Neural-network predictions for known or invented materials:

We ran ML-r2SCAN on Ca2YAgF12 (R-3) and found that its Debye temperature (Θ_D) is 307 K.
We ran ML-r2SCAN on Cu2Rh (I4/mmm) and found that its Debye temperature (Θ_D) is 354 K.
When DyZrIr4Ga2 (P-6m2) is calculated with ML-r2SCAN, the Debye temperature (Θ_D) is 287 K.
When RhPt3V4 (P2/m) is calculated with ML-r2SCAN, the Debye temperature (Θ_D) is 411 K.